Properties predicted by machine learning:

formula  space group  system  functional  remark  result
glassy 41.6Ta$_2$O$_5$-35.4Al$_2$O$_3$-23HfO$_2$ (mol%)  -  -  ML-r2SCAN with HSE06's shift  a learned potential made the glass; this method failed a lab check  predicted optical band gap (Tauc) 4.89 eV
glassy Ge$_{16}$Sb$_{11}$Si$_{10}$Se$_{46}$Te$_{17}$  -  -  ML-r2SCAN+D3  a learned potential made the glass  formation energy -0.18 eV per atom
HgCd2S3  Cc  Fe on Hg's site  ML-r2SCAN+rVV10 with HSE06 band edges  further charges may be stable  acceptor ionization energy (0/-1) 2.04 eV
rhombohedral FrPaCl$_6$  No. 166  diffusion of interstitial Cl, ion charge: -1, path: the easiest  ML-HSE06 on a learned potential's paths  -  E$_m$ 0.49 eV
rhombohedral Y$_3$VO$_6$  No. 148  -  ML-HSE06  -  predicted band-gap energy 3.05 eV
orthorhombic Mg$_2$RuIrSn$_4$  No. 38  Mg_Ir–Ir_Mg double antisite, charge: 0  ML-r2SCAN  -  site-exchange energy for two neighboring atoms 1.55 eV
monoclinic CaTi(PS$_4$)$_2$(3 1 1)  No. 15  from the bulk band edges  ML-r2SCAN  -  ionization potential 6.46 eV
rhombohedral CoPt$_2$Ni  No. 166  neutral Co vacancy, Co-rich  ML-r2SCAN  -  defect formation enthalpy ΔH$_f$ 1.26 eV